Surrogate-model predictions

Formula; Symmetry; System; Theory; Remark; Result
tetragonal SrTiO₃; I4/mcm; Al–Si defect pair (Al_Sr–Si_O); estimated HSE06; shallow levels aren't counted; transition level ε(+3/+1) measured from the VBM 2.42 eV
wurtzite ZnO; P6₃mc; Cu–F defect pair (Cu_Zn–Fᵢ); surrogate HSE06; shallow levels aren't counted; transition level ε(+1/0) measured from the VBM 0.19 eV
zinc-blende GaAs; F4̄3m; Se–Co defect pair (Se_As–Coᵢ); ML-predicted HSE06; shallow levels aren't counted; transition level ε(+2/0) measured from the VBM 1.21 eV
rhombohedral LaAlO3; R-3c; Cd on Al's site next to Ni on Al's site; surrogate HSE06; shallow levels aren't counted; transition level ε(+3/+2) measured from the VBM 0 eV
beta-Ga2O3; C2/m; Ge on Ga's site next to Nb on Ga's site; ML-estimated HSE06; shallow levels aren't counted; transition level ε(+2/+1) measured from the VBM 3.26 eV
monoclinic HfO2; P21/c; Be on Hf's site next to W on Hf's site; surrogate HSE06; shallow levels aren't counted; transition level ε(−1/−2) measured from the VBM 4.08 eV
alpha-Al₂O₃; -; Mg–F defect pair (Mg_Al–Fᵢ); ML-HSE06; shallow levels aren't counted; transition level ε(+1/0) measured from the VBM 0.36 eV
fluorite CaF₂; -; Ga–Se defect pair (Ga_F–Se_F); estimated HSE06; shallow levels aren't counted; transition level ε(+5/+3) measured from the VBM 1.78 eV
A-type La₂O₃; -; Hf–Te defect pair (Hf_La–Te_O); ML-estimated HSE06; shallow levels aren't counted; transition level ε(+5/+3) measured from the VBM 1.09 eV
2H-MoS₂; P6₃/mmc; Ga–Mo defect pair (Ga_Mo–Moᵢ); ML-HSE06; shallow levels aren't counted; transition level ε(0/−1) measured from the VBM 0.58 eV
Si₂N₂O; Cmc2₁; Li–Y defect pair (Li_Si–Y_Si); estimated HSE06; shallow levels aren't counted; transition level ε(+1/0) measured from the VBM 0.71 eV
baddeleyite (ZrO₂); -; Al–In defect pair (Al_Zr–In_Zr); surrogate HSE06; shallow levels aren't counted; transition level ε(+1/0) measured from the VBM 0.47 eV
ordered Hf₀.₅Zr₀.₅O₂; Pc; F–K defect pair (Fᵢ–Kᵢ), an ordered alloy; ML-HSE06; shallow levels aren't counted; transition level ε(0/−2) measured from the VBM 5.42 eV
α-quartz GeO2; P3121; Sc on Ge's site next to a vacancy of O; ML-HSE06; shallow levels aren't counted; transition level ε(+2/+1) measured from the VBM 0.68 eV
quartz (SiO₂); P3₂21; P–Te defect pair (P_Si–Te_O); surrogate HSE06; shallow levels aren't counted; transition level ε(+3/+2) measured from the VBM 0.16 eV
cubic diamond (C); -; Lu–Cr defect pair (Lu_C–Crᵢ); estimated HSE06; shallow levels aren't counted; transition level ε(+2/+1) measured from the VBM 0.61 eV
rutile SnO₂; -; Cl–Fe defect pair (Cl_O–Feᵢ); ML-estimated HSE06; shallow levels aren't counted; transition level ε(+4/+3) measured from the VBM 0.29 eV
4H-SiC; P6₃mc; Mg–N defect pair (Mg_Si–Nᵢ); ML-estimated HSE06; shallow levels aren't counted; transition level ε(0/−1) measured from the VBM 1.27 eV
ZrSiO₄; I4₁/amd; B–Sr defect pair (B_Zr–Sr_Si); ML-predicted HSE06; shallow levels aren't counted; transition level ε(0/−1) measured from the VBM 1.46 eV
rutile TiO₂; P4₂/mnm; Se–W defect pair (Se_O–W_Ti); estimated HSE06; shallow levels aren't counted; transition level ε(+1/0) measured from the VBM 3 eV
bixbyite In2O3; Ia-3; vacancy of In next to interstitial O; surrogate HSE06; shallow levels aren't counted; transition level ε(+2/+1) measured from the VBM 0.67 eV
zinc-blende GaP; -; N–Sb defect pair (N_P–Sb_Ga); surrogate HSE06; shallow levels aren't counted; transition level ε(+2/0) measured from the VBM 0.93 eV
β-Si₃N₄; P6₃/m; Lu–Sn defect pair (Lu_Si–Sn_Si); surrogate HSE06; shallow levels aren't counted; transition level ε(−1/−2) measured from the VBM 5.4 eV
wurtzite AlN; P6₃mc; Mn–Na defect pair (Mn_Al–Na_Al); ML-predicted HSE06; shallow levels aren't counted; transition level ε(+1/0) measured from the VBM 0.77 eV
zinc-blende ZnSe; F4̄3m; Al–Cu defect pair (Al_Zn–Cuᵢ); ML-estimated HSE06; shallow levels aren't counted; transition level ε(+2/0) measured from the VBM 1.81 eV
InGaZnO₄; P2/m; Fe–Sn defect pair (Fe_Ga–Sn_Zn), an ordered alloy; ML-HSE06; shallow levels aren't counted; transition level ε(+2/+1) measured from the VBM 1.97 eV
bixbyite Sc₂O₃; -; Be–P defect pair (Be_Sc–P_O); ML-HSE06; shallow levels aren't counted; transition level ε(+2/0) measured from the VBM 3.12 eV